# Properties predicted by machine learning for materials that may not exist (not simulated directly)

Within ML-r2SCAN meta-GGA, MgCo2Si3Sn4 (C2/m, monoclinic) is found to have a maximum plasma energy ħω_p of 3.8 eV.
Within ML-r2SCAN meta-GGA, Ti5HfN6 (C2/m, monoclinic) is found to have a maximum plasma energy ħω_p of 7.0 eV.
Within ML-r2SCAN meta-GGA, ZrP5 (P21/m, monoclinic) is found to have a maximum plasma energy ħω_p of 3.3 eV.
Ru4Hf3Sb (R-3m, rhombohedral) was studied in ML-r2SCAN meta-GGA, where its maximum plasma energy ħω_p equals 2.6 eV.
Sc3Mn (Cmcm) was studied in ML-r2SCAN meta-GGA, where its maximum plasma energy ħω_p equals 2.3 eV.
Y3PtAg2Sn3 (P-62m) was studied in ML-r2SCAN meta-GGA, where its maximum plasma energy ħω_p equals 3.2 eV.
Cr7Nb12C7 (Pnma, orthorhombic) was studied in ML-r2SCAN meta-GGA, where its maximum plasma energy ħω_p equals 1.5 eV.
AlFe2Sr2 (Cmmm, orthorhombic) was studied in ML-r2SCAN meta-GGA, where its maximum plasma energy ħω_p equals 3.8 eV.
NiSn2Ge (P21/m, monoclinic) was studied in ML-r2SCAN meta-GGA, where its maximum plasma energy ħω_p equals 6.1 eV.
Within ML-r2SCAN meta-GGA, Fe19Si8B4 (C2, monoclinic) is found to have a maximum plasma energy ħω_p of 2.3 eV.
Sn2Co21B6 (I-4c2, tetragonal) was studied in ML-r2SCAN meta-GGA, where its maximum plasma energy ħω_p equals 2.9 eV.
Within ML-r2SCAN meta-GGA, Mn2TaTl6 (Fmmm) is found to have a maximum plasma energy ħω_p of 3.9 eV.
Within ML-r2SCAN meta-GGA, ordered Sm2Mg0.5Zn2.5 (P4/mmm, tetragonal) is found to have a maximum plasma energy ħω_p of 3.6 eV.
Cu12TiHf2Sr3Si12 (P3m1, trigonal) was studied in ML-r2SCAN meta-GGA, where its maximum plasma energy ħω_p equals 3.8 eV.
Within ML-r2SCAN meta-GGA, NiSc2Ge6 (Pbam, orthorhombic) is found to have a maximum plasma energy ħω_p of 5.0 eV.
SnCuY3 (P-1, triclinic) was studied in ML-r2SCAN meta-GGA, where its maximum plasma energy ħω_p equals 2.3 eV.